Estimated by a model fitted to DFT

| crystal | symmetry | case | method | remark | result |
|---|---|---|---|---|---|
| rock-salt MgO | - | 1NN complex of As at a site normally held by O with the C-on-O substitution | surrogate HSE06 | shallow levels aren't counted | transition level above valence band (+2/+1) 2.24 eV |
| InGaZnO4 | P2/m | Lu_Zn-Ta_Zn pair, an ordered alloy | ML-estimated HSE06 | - | neutral binding energy -0.1 eV |
| α-quartz SiO2 | P3221 | S on O's site next to interstitial vanadium (V, which isn't a vacancy) | ML-estimated DFT-HSE06 | - | binding energy (positive if they attract) (Fermi level at the valence band's top) -1.29 eV |
| diamond | - | S substituting for C next to the Pt-on-C substitution | ML-HSE06 | shallow levels aren't counted | +2/+1 thermodynamic level (from VBM) 0.6 eV |
| monoclinic HfO2 | - | Nb_Hf-P_Hf complex | ML-HSE06 | shallow levels aren't counted | location of ε(0/-1) above the valence band edge 4.06 eV |
| silicon | - | La in place of one Si atom paired with a Mn atom occupying a Si site | ML-HSE06 | shallow levels aren't counted | transition level above valence band (+2/+1) 0.21 eV |
| wurtzite ZnO | - | C on O's site next to Y on Zn's site | surrogate HSE06 | - | Fermi-level-dependent binding energy at the valence band's top -1.38 eV |
| zinc-blende GaSb | F-43m | first-neighbour pair formed by an interstitial F atom and Ga at a site normally held by Sb | ML-estimated HSE06 | shallow levels aren't counted | transition level above valence band (0/-1) 0.16 eV |
| rhombohedral YOF | - | Na interstitial, q = +1 | ML-predicted HSE06 | - | diffusion barrier 1.86 eV |
| hexagonal La2O3 | - | nearest-neighbour pair of the Cl_i defect and the Mo_La substitutional defect | ML-HSE06 | shallow levels aren't counted | energy of the +2/+1 transition above the valence band top 2.37 eV |
| SiC | - | diffusing N interstitials in the -1 charge state, 3C | ML-r2SCAN | - | activation energy for migration 2.43 eV |
| wurtzite GaN | - | F on N's site next to Nb on Ga's site | ML-HSE06 | - | charge-conserving binding energy for F_N(+2) + Nb_Ga(+1) → F_N–Nb_Ga(+3) -0.89 eV |